Machine-learning estimates, not calculations

According to surrogate HSE06, carbon at an oxygen site next to a potassium atom at an interstitial site in monoclinic HfO2 (space group P21/c) has a binding energy (positive if they attract) (C_O(-2) + K_i(+1) → C_O–K_i(-1)) of 0.8 eV.